All values below are estimates from a machine-learned model of what the named method would give, not calculations or measurements. Some random noise has been added.

For a complex of an added Zn atom on top of the layer and a single vanadium adatom at nearest-neighbour separation in monolayer MoTe2 (remark: all defects neutral), we find the surrogate HSE06 pairwise binding energy to be 1.1 eV.
The surrogate HSE06 neutral binding energy (referenced to the two isolated neutral defects, positive if pairing is favoured) for the nearest-neighbour pair of the W interstitial and an extra Nb atom between lattice sites in litharge-type SnO is about 0.03 eV.
The table lists the surrogate HSE06 pair binding energy (neutral charge states, negative if unbound) for Cr at an interstitial site immediately neighbouring Ni at an interstitial site in orthorhombic Si2N2O as 1.9 eV.
Turning to Ag at an interstitial site adjacent to C occupying one Te site in CdTe (F-43m), the surrogate HSE06 defect-pair binding energy (all species neutral, positive for attraction) amounts to 1.4 eV.
Surrogate HSE06 puts the defect-defect binding energy for vanadium at a site normally held by Si directly beside the Si vacancy in orthorhombic Si2N2O (remark: all defects neutral) at 5.45 eV.
Estimated defect binding energy (pair and separate parts all uncharged, positive means bound) for the nearest-neighbour configuration of Na at a site normally held by Si and Mn occupying one Hf site in hafnon, HfSiO4 (surrogate HSE06): 2.5 eV.
Method: surrogate HSE06; property: defect-defect binding energy; structure: the nearest-neighbour configuration of a single Ag interstitial and the Mn interstitial in θ-Al2O3 (remark: all defects neutral); value: about 0.3 eV.
With the surrogate HSE06 functional, the binding energy (neutral pair relative to its separate neutral parts, positive if bound) for the Sb-on-O substitution with Cr at an interstitial site as its nearest neighbour in α-quartz SiO2 works out to 3.8 eV.
Result for a complex of the Cu_Be substitutional defect and the Cu interstitial at nearest-neighbour separation in wurtzite BeO, surrogate HSE06 level, complex binding energy (sum of the two neutral formation energies minus that of the neutral pair): about 6.71 eV.
